Q: What does an ML model of the study of adsorption in HSE06+D4 (starting from r²SCAN's structures) give for the (01-12) facet of YTiN (space group P-3, no. 147)?
A: The HSE06+D4 adsorption energy of nitrogen is -3.14 eV.

Q: What does ML-r2SCAN meta-GGA give for the (101) facet of NiAu (space group P4/mmm, no. 123)?
A: The r²SCAN adsorption energy of F is -0.14 eV.

Q: What does ML-RPBE give for the (111) facet of Ba2ScSnO6 (space group Fm-3m, no. 225)?
A: The H adsorption energy (RPBE) is -2.00 eV.

Task: estimate the ML-r2SCAN meta-GGA result for the (112) facet of AcMg2Cd4 (space group I4/mmm, no. 139).
Answer: ΔE_CO* (r2SCAN) -0.93 eV

Task: estimate the ML model of the study of adsorption in HSE06 (starting from r²SCAN's structures) result for the (20-3) surface of Ba3Au2In4 (space group C2/m).
Answer: HSE06 adsorption energy of OH -1.34 eV

Q: What does ML-RPBE give for the (0001) facet of HfZnGa (space group P6_3/mmc, no. 194)?
A: The S adsorption energy (RPBE) is -2.73 eV.

Q: What does ML-r2SCAN meta-GGA give for the (100) surface of Mo3AuN4 (space group Pm)?
A: The r²SCAN adsorption energy of N is 0.61 eV.

Task: estimate the ML-r2SCAN meta-GGA result for the (10-14) facet of Ca3Cu8Zn (space group R3m, no. 160).
Answer: r²SCAN adsorption energy of N -0.53 eV

Task: estimate the ML-RPBE result for the (10-12) facet of Zr5SiBi3 (space group P6_3/mcm, no. 193).
Answer: Cl adsorption energy (RPBE) -2.45 eV

Task: estimate the ML-RPBE result for the (110) facet of Sc2W4Zn3C3 (space group C2/c, no. 15).
Answer: CO adsorption energy (RPBE) -1.98 eV

Task: estimate the ML-RPBE result for the (100) facet of AgBiO2 (space group Fd-3m, no. 227).
Answer: N adsorption energy (RPBE) 2.58 eV

Q: What does ML-RPBE give for the (110) surface of Y6Ho4Si5Sn5 (space group I4)?
A: The H adsorption energy (RPBE) is -0.65 eV.